Note: every value here is a machine-learned estimate of the named method's result; none was calculated or measured. Some random noise has been added.

At the ML-HSE06 level, the pair binding energy (neutral charge states, negative if unbound) for a pair of adjacent defects in SiGe (F-43m) comprising one Zr atom in an interstitial position and substitutional Fe on the Si site is 2.25 eV.
The ML-HSE06 prediction for the neutral-pair binding energy of the first-neighbour pair formed by one Y atom in place of a host Si atom and Ni at an interstitial site in SiGe, ordered as zinc blende (the real alloy is random) is 1.81 eV.
ML-HSE06 defect-pair binding energy for Cu on the Si sublattice paired with a single Ba atom replacing Si at nearest-neighbour distance in SiGe, ordered as zinc blende (the real alloy is random) (remark: all defects neutral): 1.3 eV.
In this work, the total association energy (energy released when the vacancy and all dopants come together, all species neutral) for the dopant-decorated vacancy Mg2S2V in germanium at the ML-HSE06 level is about 6.6 eV.
At the ML-HSE06 level, the binding energy of the added interstitial for the defect in Ge (Fd-3m) made by adding interstitial Cu to a vacant site bordered by four Bi in substitutional positions (remark: all defects neutral) is 0.5 eV.
For substitutional Pd on the Ge site as a nearest neighbour of S on the Ge sublattice in SiGe, ordered as zinc blende (the real alloy is random), ML-HSE06 gives the pair binding strength (energy by which the neutral pair lies below its separate neutral constituents) as 1.4 eV.
